Surrogate-model predictions

Within estimated r2SCAN+rVV10, ε-GaSe (0001) on a bismuth triiodide (0001) substrate is found to have a W_sep of 0.2 J/m².